Surrogate-model predictions

Crystal  Space group  System  Theory  Remark  0/-1 ionization level above the VBM [eV]
4H-SiC  P63mc  nearest-neighbour configuration of I substituting for C and Ag substituting for Si  surrogate HSE06  shallow levels aren't counted  2.11